According to ML-r2SCAN+rVV10, lanthanum thallium bismuth nitride (La6TlBi2N) (space group #225) has an abs. cross section per particle volume (small sphere in water, 700–1350 nm) of 9.3 μm²/μm³.
At the ML-r2SCAN level, Ag12Au6Fe6Ga3Ir8 (space group #115) shows an abs. cross section per particle volume (small sphere in water, 700–1350 nm) of 3.97 μm²/μm³.
At the ML-r2SCAN level, intermetallic Y2Au3Ga6 (space group #189) shows an abs. cross section per particle volume (small sphere in water, 700–1350 nm) of 5.36 μm²/μm³.
According to ML-r2SCAN, intermetallic Mg8FeCu2 (space group #12) has an abs. cross section per particle volume (small sphere in water, 700–1350 nm) of 3.16 μm²/μm³.